Rough figures, taken from calculations and perturbed at random.

Approximate HSE06 with spin–orbit coupling predicts the conduction band discontinuity ΔEc (positive if higher in InAs) for the junction between InGaAs (In fraction 0.6875) and InAs grown on InP(001) to be about -0.1 eV.
For the migration energy for two-dimensional diffusion in the (0 0 1) plane of interstitial titanium diffusion in tungsten disulfide (P63/mmc, bulk 2H, +1 charge state, unpaired electrons: 3), approximate r²SCAN yields 1.02 eV.
Evaluating the conduction band discontinuity ΔEc (positive if higher in MgAl2Se4) for MgAl2Se4(0001) [R-3m] on Sr3P4(010) [Fdd2] with approximate r²SCAN+rVV10 with HSE06 band edges gives -1.49 eV.
In the approximate HSE description of a Ga_Sn-N_O pair in alpha-tin monoxide (P4/nmm), the Eb (neutral defects, positive means attraction) is about 1.08 eV.
Note on Sb in place of As or P at the interface of In0.5Al0.5As on InP(001) (1.43×10¹⁴ per cm²): interfacial segregation energy relative to bulk In0.5Al0.5As with approximate r²SCAN is -0.1 eV.
This section concerns a Sn_In-V_In pair in CuAu-type In0.5Ga0.5As (ordered alloy phase) (remark: Sn_In–v_In can rearrange into a lower defect; v_In can rearrange into a lower defect), whose Eb (neutral defects, positive means attraction) in approximate HSE is 0.86 eV.
Checked the approximate r²SCAN energy on the Ga site in the fifth atomic layer of GaN relative to the main interface site for Be in place of Al or Ga at the interface of Al0.25Ga0.75N on GaN(0001) (2.85×10¹⁴ per cm²) and got about -0.03 eV.
This section concerns the junction between InGaSb (In fraction 0.3125) and HgMgSe (Hg fraction 0.0625) grown on InAs(110), whose valence band discontinuity ΔEv (positive if higher in In0.3125Ga0.6875Sb) in approximate HSE06 with spin–orbit coupling is 2.52 eV.
We report the approximate r²SCAN upper bound to the energy barrier for migration in three dimensions for interstitial indium diffusion in zinc oxide (P63mc, wurtzite, +3 charge state) (remark: r2SCAN's barrier changed by +0.34 eV from the smaller supercell to the larger, so it may not be converged in the cell's size) as 1.4 eV.
In the case of an In_Sn-N_O pair in alpha-tin monoxide (P4/nmm), the (1−/2−) defect level above the top of the valence band from approximate HSE is about 0.70 eV.
If approximate HSE06 with spin–orbit coupling is used for Al0.3125Ga0.6875P0.8125Sb0.1875/GaAs on GaAs(001), the resulting valence band discontinuity ΔEv (positive if higher in Al0.3125Ga0.6875P0.8125Sb0.1875) is -0.1 eV.
With approximate r²SCAN, the interfacial segregation energy relative to bulk GaAs for the fluorine interstitial at the interface between In0.5Ga0.5P and the GaAs(001) substrate (incorporated dose: 0.78x10^14 at/cm2) is about -0.3 eV.
The value we adopt for the approximate HSE Eb (neutral defects, positive means attraction) of S on Si's site next to interstitial N in diamond cubic Si (Fd-3m) is 1.50 eV.
Checked the approximate r²SCAN relative energy of the most stable configuration found at 4.41 Å separation (q = 0, closest pair set to zero) for an Al_Ge-As_Ge pair in rutile germanium dioxide (P42/mnm) and got about 0.27 eV.
For the valence band discontinuity ΔEv (positive if higher in GaSe) of BiTeCl on GaSe (remark: this method failed a lab check: barrier for holes), approximate r²SCAN+rVV10 with HSE06 band edges yields 0.8 eV.
At the approximate HSE level, the (2+/2−) defect level below the bottom of the conduction band for a C_As-C_As pair in CuAu-type In0.5Ga0.5As (ordered alloy phase) is about 0.1 eV.
